# Neural-network predictions for known or invented materials (not simulated directly)

formula & space group & method & Δn (long-wavelength limit) \\
\hline
Ge14H13I3O6 & P21 & ML-r2SCAN+rVV10 shifted to the HSE06 gap & 0.104 \\
LiAg2CuCl6 & P1 & ML-r2SCAN shifted to the HSE06 gap & 1.28 \\
Sc2O2S & P-3m1 & ML-r2SCAN shifted to the HSE06 gap & 0.0142 \\
Na2SnThCl8 & R3 & ML-r2SCAN+rVV10 shifted to the HSE06 gap & 0.0119 \\
Sr2ScPaN4 & P2/m & ML-r2SCAN shifted to the HSE06 gap & 0.148 \\
BaCaMnF7 & P21/c & ML-r2SCAN+U shifted to the HSE06 gap & 0.037 \\
Tl2WBr4Cl2 & C2/m & ML-r2SCAN+U+rVV10 shifted to the HSE06 gap & 0.092 \\
LiCa2BiTi4O12 & P42mc & ML-r2SCAN shifted to the HSE06 gap & 0.029 \\
Cs3Rb2H3I4 & P-1 & ML-r2SCAN+rVV10 shifted to the HSE06 gap & 0.0138 \\
SnSc2O4 & C2/c & ML-r2SCAN shifted to the HSE06 gap & 0.098 \\
Tl6Cr3Sn6Mo3N20 & P-1 & ML-r2SCAN shifted to the HSE06 gap & 0.149 \\
Y3Hf2Ga3C3O7 & P3m1 & ML-r2SCAN shifted to the HSE06 gap & 0.176 \\
manganese hexafluorozirconate & R-3 & ML-r2SCAN+U shifted to the HSE06 gap & 0.0041 \\
C10H8Cl2Br2OPb & C2 & ML-r2SCAN+rVV10 shifted to the HSE06 gap & 0.198 \\
TiTl5Br4Cl4 & P2221 & ML-r2SCAN+U+rVV10 shifted to the HSE06 gap & 0.0228 \\
Bi2Ge2O7 & C2/m & ML-r2SCAN shifted to the HSE06 gap & 0.085 \\
CrN6H18Br7 & C2/m & ML-r2SCAN+U+rVV10 shifted to the HSE06 gap & 0.082 \\
Mn17O4(SbO6)2(SbO4)4 & P-1 & ML-r2SCAN+U shifted to the HSE06 gap & 0.037 \\
KCa2Ga2AgF12 & P-31c & ML-r2SCAN shifted to the HSE06 gap & 0.0097 \\
AgAsS2 & P21 & ML-r2SCAN shifted to the HSE06 gap & 0.28 \\
RbOsMoO4(SO4) & Pm & ML-r2SCAN shifted to the HSE06 gap & 0.58 \\
NaH2At2 & C2/m & ML-r2SCAN+rVV10 shifted to the HSE06 gap & 0.256 \\
Rb4Hf2O11 & Pca21 & ML-r2SCAN+rVV10 shifted to the HSE06 gap & 0.050 \\
BaAg2CoF6 & P21/c & ML-r2SCAN+U shifted to the HSE06 gap & 0.0095 \\
Hg5Zr3Si2O15 & R3m & ML-r2SCAN shifted to the HSE06 gap & 0.082 \\
CsLaGeSe2S2 & Imm2 & ML-r2SCAN+rVV10 shifted to the HSE06 gap & 0.119 \\
SnRu(PO4)2 & C2/m & ML-r2SCAN shifted to the HSE06 gap & 0.091 \\
BiClBr2 & P63/mmc & ML-r2SCAN+rVV10 shifted to the HSE06 gap & 0.105 \\
KAgLiBr3 & Cmcm & ML-r2SCAN+rVV10 shifted to the HSE06 gap & 0.0236 \\
Hg15H13BrO5 & P-1 & ML-r2SCAN+rVV10 shifted to the HSE06 gap & 0.38 \\
Na3HfP5Au3S15 & P1 & ML-r2SCAN shifted to the HSE06 gap & 0.171 \\
RbAsF6 & R-3m & ML-r2SCAN shifted to the HSE06 gap & 0.0056 \\